ML-r2SCAN+rVV10 with HSE06 band edges predicts that the tin self-interstitial (Snᵢ) in InMnS₅Sn₂ (P2₁) (in the growth limit that most favours this defect) (remark: further charges may be stable) has a defect formation energy with E_F halfway between the VBM and CBM of 1.07 eV.

an ML model of the study of a defect (r2SCAN, against HSE06's band edges) gives the cobalt interstitial (Coᵢ) in Ba₂N₈Si₅ (Pmn2₁) (remark: further charges may be stable) a defect formation energy E_f (E_F at midgap, most favorable chemical potentials) of 3.59 eV.

an ML model of the study of a defect (r2SCAN, against HSE06's band edges) gives the chlorine interstitial (Clᵢ) in Al₂Ge₂O₇ (C2/c) (remark: further charges may be stable) a defect formation energy E_f (E_F at midgap, most favorable chemical potentials) of 3.24 eV.

ML-r2SCAN with HSE06 band edges predicts that a protactinium substitutional on niobium (PaNb) in BaNbO₆Sb (P3̄1c) (in the growth limit that most favours this defect) (remark: further charges may be stable) has a defect formation energy with E_F halfway between the VBM and CBM of 0.72 eV.

an ML model of the study of a defect (r2SCAN, against HSE06's band edges) predicts that the hydrogen interstitial (Hᵢ) in NdO₂SeTm (I4mm) (remark: further charges may be stable) has a defect formation energy E_f (E_F at midgap, most favorable chemical potentials) of 1.72 eV.

an ML model of the study of a defect (r2SCAN, against HSE06's band edges) predicts that the copper interstitial (Cuᵢ) in Al₂MgN₄Si (I4̄) (remark: further charges may be stable) has a defect formation energy E_f (E_F at midgap, most favorable chemical potentials) of 4.07 eV.

an ML model of the study of a defect (r2SCAN, against HSE06's band edges, with one trapped carrier's self-interaction removed) gives a nitrogen substitutional on oxygen (NO) in Al₃O₆Sc (Pbca) (remark: further charges may be stable) a defect formation energy E_f (E_F at midgap, most favorable chemical potentials) of 1.68 eV.

ML-r2SCAN with HSE06 band edges predicts that an oxygen substitutional on tellurium (OTe) in Nb₃Sb₂Te₅ (I4̄3m) (in the growth limit that most favours this defect) (remark: further charges may be stable) has a defect formation energy with E_F halfway between the VBM and CBM of 3.19 eV.

ML-r2SCAN+rVV10 with HSE06 band edges predicts that In on Zn's site in CsHoZnTe3 (Cmcm) (in the growth that favours it most) (remark: further charges may be stable) has a defect formation energy with E_F halfway between the VBM and CBM of 0.49 eV.

an ML model of the study of a defect (r2SCAN+rVV10, against HSE06's band edges) gives a carbon substitutional on tellurium (CTe) in ordered CdTe₀.₂₅Se₀.₇₅ (Pmm2) (remark: further charges may be stable) a defect formation energy E_f (E_F at midgap, most favorable chemical potentials) of 4.52 eV.

ML-r2SCAN with HSE06 band edges gives a silicon substitutional on phosphorus (SiP) in CaLi₃P₃Zn₂ (P2₁) (in the growth limit that most favours this defect) (remark: further charges may be stable) a defect formation energy with E_F halfway between the VBM and CBM of 0.96 eV.

ML-r2SCAN with HSE06 band edges gives interstitial H in Ca4SnSiO4 (Pmn21) (in the growth that favours it most) (remark: further charges may be stable) a defect formation energy with E_F halfway between the VBM and CBM of 1.04 eV.

ML-r2SCAN with HSE06 band edges predicts that N on O's site in Ba2Y2O5 (C2/m) (in the growth that favours it most) (remark: further charges may be stable) has a defect formation energy with E_F halfway between the VBM and CBM of 1.57 eV.

an ML model of the study of a defect (r2SCAN+rVV10, against HSE06's band edges) gives a tellurium substitutional on iodine (TeI) in H₂ILa (P3̄m1) (remark: further charges may be stable) a defect formation energy E_f (E_F at midgap, most favorable chemical potentials) of 2.38 eV.

ML-r2SCAN with HSE06 band edges gives a missing strontium atom (VSr) in Be₃N₄SiSr (I4₁/a) (in the growth limit that most favours this defect) (remark: further charges may be stable) a defect formation energy with E_F halfway between the VBM and CBM of 1.62 eV.

ML-r2SCAN with HSE06 band edges gives a selenium substitutional on chlorine (SeCl) in C₁₆H₁₆ClN₃O₄ (P1̄) (in the growth limit that most favours this defect) (remark: further charges may be stable) a defect formation energy with E_F halfway between the VBM and CBM of 1.17 eV.

ML-r2SCAN+rVV10 with HSE06 band edges gives an antimony substitutional on tin (SbSn) in S₂Sn (R3̄m) (in the growth limit that most favours this defect) (remark: further charges may be stable) a defect formation energy with E_F halfway between the VBM and CBM of 0.18 eV.

ML-r2SCAN+rVV10 with HSE06 band edges gives Ga on In's site in In3GaSb4 (P-43m) (in the growth that favours it most) (remark: further charges may be stable) a defect formation energy with E_F halfway between the VBM and CBM of -0.01 eV.

ML-r2SCAN with HSE06 band edges gives the hydrogen interstitial (Hᵢ) in 9R perovskite BaO₃Si (in the growth limit that most favours this defect) (remark: further charges may be stable) a defect formation energy with E_F halfway between the VBM and CBM of 1.21 eV.

an ML model of the study of a defect (r2SCAN, against HSE06's band edges) gives a lithium substitutional on germanium (LiGe) in GeO₆Ti₂ (C2/c) (remark: further charges may be stable) a defect formation energy E_f (E_F at midgap, most favorable chemical potentials) of 3.14 eV.

ML-r2SCAN with HSE06 band edges predicts that a cerium substitutional on zirconium (CeZr) in CaO₈P₂Zr (P1̄) (in the growth limit that most favours this defect) (remark: further charges may be stable) has a defect formation energy with E_F halfway between the VBM and CBM of 0.57 eV.

ML-r2SCAN with HSE06 band edges predicts that an aluminum substitutional on niobium (AlNb) in BaNb₂O₆ (Pbam) (in the growth limit that most favours this defect) (remark: further charges may be stable) has a defect formation energy with E_F halfway between the VBM and CBM of 0.89 eV.

ML-r2SCAN+rVV10 with HSE06 band edges gives a scandium substitutional on oxygen (ScO) in Cs₄N₁₀O (Pmm2) (in the growth limit that most favours this defect) (remark: further charges may be stable) a defect formation energy with E_F halfway between the VBM and CBM of 4.02 eV.

an ML model of the study of a defect (r2SCAN+rVV10, against HSE06's band edges) gives the nitrogen interstitial (Nᵢ) in Ba₂S₂Se₂Zr (Pnma) (remark: further charges may be stable) a defect formation energy E_f (E_F at midgap, most favorable chemical potentials) of 2.79 eV.